Machine-learning estimates for known or invented materials

[ML-r²SCAN] Au2InAlO4(0001) slab (P-3m1), from the bulk band edges: ionization energy = 4.8 eV